Approximate values from a learned model for materials that may not exist:

With ML-DFT-r2SCAN, we obtain for Cr2GeN (R-3m, rhombohedral) a formation energy of -0.32 eV atom⁻¹.
Calculations on In in Al at 900 K with ML-DFT-r2SCAN yield a segregation free energy at grain boundaries (ΔF_seg) of -0.49 eV.
Calculations on a Ta3Au contact to α-Ga2O3 (0001) with ML-r²SCAN with HSE06 band edges (remark: this method failed a lab check) yield a barrier height Φ_Bn of 0.19 eV.
Calculations on AlCaSiO4Cl (C2/c, monoclinic) with ML-DFT-r2SCAN yield a static dielectric constant of 9.4.